Li4InF7 (space group F-43m) by ML-r²SCAN → electron band mass 0.77 mₑ
SrReH9 (strontium rhenium hydride) (space group No. 194) by ML-r²SCAN → electron band mass 1.07 mₑ
Ba4Sr4Bi4Te7S7 (space group No. 166) by ML-r²SCAN+rVV10 → electron band mass 0.277 mₑ
Ti2GePb6O12 (space group No. 38) by ML-r²SCAN → electron band mass 0.70 mₑ
Ag2CuO4 (silver copper oxide) (space group No. 141) by ML-r²SCAN → electron band mass 1.56 mₑ
Rb3TaTe4 (rubidium tantalum telluride) (space group No. 62) by ML-r²SCAN+rVV10 → electron band mass 1.65 mₑ
CsRbSr2As2 (cesium rubidium strontium arsenide) (space group No. 99) by ML-r²SCAN+rVV10 → electron band mass 0.256 mₑ
CsVH2Cl8 (space group No. 12) by ML-r²SCAN+rVV10 → electron band mass 3.4 mₑ
Cs4Mg3SnCl12 (cesium magnesium tin chloride) (space group No. 229) by ML-r²SCAN+rVV10 → electron band mass 0.97 mₑ
FeZr3O8 (iron zirconium oxide) (space group No. 127) by ML-r²SCAN+U → electron band mass 5.9 mₑ
K2TlVTe4 (potassium thallium vanadium telluride) (space group No. 121) by ML-r²SCAN+rVV10 → electron band mass 1.16 mₑ
Pb2BiVO6 (lead bismuth vanadium oxide) (space group No. 14) by ML-r²SCAN+rVV10 → electron band mass 1.77 mₑ
BaAg2MgP2O8 (space group No. 147) by ML-r²SCAN → electron band mass 0.50 mₑ
TiGe2O6 (space group No. 36) by ML-r²SCAN → electron band mass 2.56 mₑ
TiGeF6 (space group No. 9) by ML-r²SCAN → electron band mass 16.2 mₑ
Ba(PF6)Cl (space group No. 160) by ML-r²SCAN → electron band mass 0.61 mₑ
Cs2CeI4Cl2 (space group No. 12) by ML-r²SCAN+rVV10 → electron band mass 38 mₑ
Cs2K2Cd4SbAsP2 (space group No. 1) by ML-r²SCAN+rVV10 → electron band mass 0.211 mₑ
Zr3Tl6Br4Cl2F12 (space group No. 14) by ML-r²SCAN+rVV10 → electron band mass 1.95 mₑ
In3As5F12 (space group No. 186) by ML-r²SCAN+rVV10 → electron band mass 1.29 mₑ
P24H40FeV2O4 (space group No. 2) by ML-r²SCAN+rVV10 → electron band mass 19.8 mₑ
CsBr2 (cesium bromide) (space group No. 166) by ML-r²SCAN+U+rVV10 → electron band mass 2.9 mₑ
Tl2CrF6 (thallium chromium fluoride) (space group No. 14) by ML-r²SCAN+U → electron band mass 17.2 mₑ
AuSb2H4F16 (space group No. 19) by ML-r²SCAN+rVV10 → electron band mass 27.2 mₑ